Machine-learning estimates for real and hypothetical materials (not first-principles results)

crystal	functional	remark	predicted Tauc gap [eV]
amorphous Al40B30Ge19Ti11 oxide	ML-r2SCAN with HSE06's shift	a learned potential made the glass; this method failed a lab check	4.55
amorphous zirconium germanium zinc silicon oxynitride (Zr₀.₃₄Ge₀.₃Zn₀.₂₆Si₀.₁O₀.₈₅₂N₀.₅₉₂)	ML-r2SCAN with HSE06's shift	a learned potential made the glass; this method failed a lab check	3.43
a-Si₀.₇₆Nb₀.₂La₀.₀₄Ox	ML-r2SCAN with HSE06's shift	a learned potential made the glass; this method failed a lab check	4.89
a-Ge₀.₄₅Se₀.₃₅Ti₀.₂	ML-r2SCAN with HSE06's shift	a learned potential made the glass; this method failed a lab check	1.15
amorphous Si64Mg32Y4 oxynitride with 35% N	ML-r2SCAN with HSE06's shift	a learned potential made the glass; this method failed a lab check	5.19
a-Ge₀.₅₅Se₀.₃₄As₀.₁₁	ML-r2SCAN with HSE06's shift	a learned potential made the glass; this method failed a lab check	0.56
a-Hf₀.₆₅Si₀.₃₁Sc₀.₀₄Ox	ML-r2SCAN with HSE06's shift	a learned potential made the glass; this method failed a lab check	5.76
a-Ti₀.₆₄Al₀.₃₆Ox	ML-r2SCAN with HSE06's shift	a learned potential made the glass; this method failed a lab check	4.11
amorphous silicon tungsten oxynitride (Si₀.₇₈W₀.₂₂O₁.₂₂₈N₀.₆₆₁)	ML-r2SCAN with HSE06's shift	a learned potential made the glass; this method failed a lab check	3.70
a-Se₀.₅₈P₀.₄₂	ML-r2SCAN with HSE06's shift	a learned potential made the glass; this method failed a lab check	1.75
a-Si₀.₄₃La₀.₃₆Li₀.₂₁Ox	ML-r2SCAN with HSE06's shift	a learned potential made the glass; this method failed a lab check	6.25
a-Al₀.₉₄Ta₀.₀₆Ox	ML-r2SCAN with HSE06's shift	a learned potential made the glass; this method failed a lab check	5.46